Sr2Ag2O3 [Fdd2, No. 43] by ML-r²SCAN → effective mass of electrons 0.67 m_e
Rb4P2S6 [P21/c, No. 14] by ML-r²SCAN+rVV10 → effective mass of electrons 1.63 m_e
UH2Br2 [R-3m, No. 166] by ML-r²SCAN+rVV10 → effective mass of electrons 6.3 m_e
Cs3Ca2MgCl9 [P-3m1, No. 164] by ML-r²SCAN+rVV10 → effective mass of electrons 0.48 m_e